A machine-learned model estimated all of the following values to approximate the stated functional; they are not calculations or measurements. Some random noise has been added.

Modelling a complex of the As-on-S substitution and the Bi_S substitutional defect at nearest-neighbour separation in WS2 (P63/mmc) (remark: all defects neutral) with ML-HSE06, one finds that the defect-defect binding energy is 0.63 eV.
In ML-HSE06, the complex binding energy (sum of the two neutral formation energies minus that of the neutral pair) associated with a pair of adjacent defects in monolayer MoS2 comprising As substituting for S and substitutional Ag on the Mo site is 1.1 eV.
For reference, the ML-HSE06 defect-pair binding energy (all species neutral, positive for attraction) for a complex of an interstitial Ru atom and interstitial Pd at nearest-neighbour separation in SrTiO3 (I4/mcm) is about 0.8 eV.
For the N interstitial as a nearest neighbour of In at a site normally held by Sr in tetragonal SrTiO3, the defect-pair binding energy (all species neutral, positive for attraction) expected from ML-HSE06 is 3.49 eV.
At the ML-HSE06 level, the complex binding energy (sum of the two neutral formation energies minus that of the neutral pair) for monoclinic ZrO2 containing the Ag-on-Zr substitution and a single Ca atom replacing Zr as nearest neighbours is -0.3 eV.
Q: What is the ML-HSE06 pairwise binding energy for substitutional Mo on the Zn site immediately neighbouring the Pd interstitial in ZnTe (remark: all defects neutral)? A: 0.8 eV.
Estimated pairing energy (isolated neutral defects minus neutral pair, positive if bound) for the Ru-on-N substitution next to the N interstitial in orthorhombic Si2N2O (ML-HSE06): 4.2 eV.
Evaluating the neutral-pair binding energy (positive when the pair is more stable than its separate neutral parts) for Ni occupying one Sr site paired with P at a site normally held by O at nearest-neighbour distance in tetragonal SrTiO3 with ML-HSE06 gives 4.2 eV.
Method: ML-HSE06; property: complex binding energy (sum of the two neutral formation energies minus that of the neutral pair); structure: the first-neighbour pair formed by substitutional C on the Al site and a single Cl atom replacing O in Al2O3 (R-3c); value: about 1.10 eV.
For the 1NN complex of one Mg atom in place of a host La atom with the Ge_La substitutional defect in hexagonal La2O3, we find the ML-HSE06 binding energy (separated minus paired, all defects neutral) to be about 3.6 eV.
Modelling Te at a site normally held by O immediately neighbouring substitutional Mn on the Hf site in HfSiO4 (I41/amd) with ML-HSE06, one finds that the binding energy (energy released when two neutral defects form a neutral pair) is 3.1 eV.
Result for a defect pair in In0.5Ga0.5As, with In and Ga in alternate (001) planes (the real alloy is mostly random) with an empty Ga lattice site next to the B-on-Ga substitution, ML-HSE06 level, pair binding energy (energy of the isolated neutral defects minus that of the neutral pair): about 0.2 eV.
The ML-HSE06 value of the pair binding energy for Fe at a site normally held by Mo and one vanadium atom adsorbed on the sheet in adjacent positions in the monolayer MoSe2 lattice (remark: all defects neutral) is about 3.4 eV.
ML-HSE06 puts the pair binding energy (neutral charge states, negative if unbound) for Hf substituting for Zr with Zn at an interstitial site as its nearest neighbour in zircon, ZrSiO4 at about 1.5 eV.
